Predictions of a model fitted to DFT (not first-principles results):

glassy Al$_2$O$_3$-SrO-HfO$_2$ (35.9 mol% SrO and 26.2 mol% HfO$_2$, balance Al$_2$O$_3$)
functional: ML-r2SCAN
remark: a learned potential made the glass
static dielectric constant: 11.2

crystalline WZr/a-HfO$_2$ gate stack, with 2 interfacial O atoms per nm²
functional: ML-r2SCAN
remark: a learned potential made the glass; this method failed a lab check
effective work function: 3.69 eV

La$_3$TaO$_7$(110) [Cmcm] with a TiO$_2$(101) [I4$_1$/amd] overlayer
functional: ML-r²SCAN+rVV10 with HSE06 band edges
valence offset (film less substrate): -1.17 eV

In$_x$Ga$_{1-x}$P (x = 0.5625)/In$_{0.3125}$Al$_{0.5625}$Ga$_{0.125}$As heterostructure, (001) orientation, at the in-plane lattice constant of InP
functional: ML-HSE06 + SOC
remark: this method failed a lab check
electron barrier from the first layer into the second: 0.16 eV

GaP/In$_{0.125}$Al$_{0.5625}$Ga$_{0.3125}$P heterostructure, (110) orientation, at the in-plane lattice constant of GaAs
functional: ML-HSE06 + SOC
remark: this method failed a lab check
electron barrier from the first layer into the second: -0.05 eV

Pt$_4$SrP$_2$ (space group P4$_2$/mnm, no. 136)
functional: ML-r2SCAN
plasma frequency: 3.62 eV

Fe$_2$Y$_3$Si$_3$ (space group Cmcm, no. 63), neutral Si vacancy defect (VSi), Si-rich
functional: ML-r2SCAN
formation energy: 3.05 eV

Er$_5$Ga$_3$–N-terminated diamond(111) interface
functional: ML-r2SCAN
interface energy: 3.46 J/m²

K$_2$SH$_2$Se (space group Pm, no. 6)
functional: ML-r²SCAN+rVV10
bulk modulus: 15.0 GPa

Cu4Ga (space group Pnma)
functional: ML-r²SCAN, quasi-harmonic to first order
mean linear thermal expansion at 300 K by r2SCAN: 17.1 10⁻⁶/K

WZn$_3$O$_6$ (space group Pbca, no. 61), Li substituting for Zn (LiZn)
functional: ML-r²SCAN with HSE06 band edges
remark: further charges may be stable
transition level above valence band (+1/0): 0.71 eV

Ga(010) on a Ca-terminated CaSnO$_3$(010) (orthorhombic perovskite type) substrate
functional: ML-r²SCAN+rVV10 with HSE06 band edges
electron barrier: 0.35 eV

glassy B$_2$O$_3$-SiO$_2$-Li$_2$O (33.3 mol% SiO$_2$ and 10.8 mol% Li$_2$O, balance B$_2$O$_3$)
functional: ML-r²SCAN with HSE06's shift
remark: a learned potential made the glass; this method failed a lab check
estimated Tauc gap: 7.70 eV

glassy La$_2$O$_3$-MgO-TeO$_2$ (33.3 mol% MgO and 33.3 mol% TeO$_2$, balance La$_2$O$_3$)
functional: an ML model of a learned potential
density: 5.29 g/cm³

Ga$_7$BSe$_{20}$ (space group Cm, no. 8), Ga-on-Se antisite (GaSe)
functional: ML-DD-RSH-CAM
remark: further charges may be stable
transition level above valence band (0/-1): 1.47 eV

Al(111) on a SiO$_2$(0001) (quartz structure) substrate
functional: ML-r²SCAN+rVV10 with HSE06 band edges
electron barrier: 2.10 eV

HgMnGa4Se8 (space group C2), at 300 K
functional: ML-r²SCAN+rVV10
isotopically pure lattice thermal conductivity: 2.14 W/(m K)

La2CuPtO6 (space group P21/c)
functional: ML-r²SCAN+U
estimated band gap: 1.04 eV

C$_8$H$_{10}$SrN$_4$O$_8$ (space group P$\bar{1}$, no. 2)
functional: ML-r²SCAN+rVV10
estimated band gap: 3.65 eV

AlHfPd$_2$ (space group P$\bar{3}$, no. 147)
functional: ML-r2SCAN
formation energy: -0.86 eV/atom

β-Al1.5In0.5O3/β-Al1.5Ga0.5O3 on β-AlIn0.5Ga0.5O3(010)
functional: an ML model of a dielectric-dependent hybrid + SOC
remark: this method failed a lab check
hole barrier from the first layer into the second: -0.12 eV

Ba2WO5 (space group P1)
functional: ML-HSE06
estimated band gap: 4.39 eV

Tm$_3$SeTe$_3$ (space group I4$_1$32, no. 214), neutral Se vacancy defect (VSe), Se-rich
functional: ML-r2SCAN
formation energy: 4.75 eV

Zr$_2$Ga–Si(110) interface, with Pd segregation
functional: ML-r2SCAN
interface energy: -0.39 J/m²

Pd$_6$Ca (space group C2/c, no. 15), (11$\bar{2}$) face
functional: ML-r2SCAN
work function: 4.43 eV

CoGa2V3O8 (space group C2/m)
functional: ML-r²SCAN+U
shear modulus: 78 GPa

two-layer PdSeS slab
functional: ML-r²SCAN+rVV10
remark: this method failed a lab check
work of separation: 0.413 J/m²

V$_4$HfSi$_2$N$_8$ (space group R3m, no. 160)
functional: ML-r²SCAN, from the Fermi surface
mean plasma frequency: 1.96 eV

Bi$_2$LaTe$_4$F (space group Pnma, no. 62), (010) face, from the bulk band edges
functional: ML-r2SCAN
ionization energy: 5.14 eV

glassy Al$_{0.64}$Y$_{0.22}$Bi$_{0.14}$O$_{1.5}$
functional: ML-r²SCAN+rVV10
remark: a learned potential made the glass
formation energy: -3.13 eV/atom

amorphous Hf64Si24Zr12 oxide
functional: ML-r2SCAN
remark: a learned potential made the glass
static dielectric constant: 14.8

glassy Ag$_{0.3}$Se$_{0.7}$
functional: ML-r²SCAN+rVV10
remark: a learned potential made the glass
Young's modulus: 28.2 GPa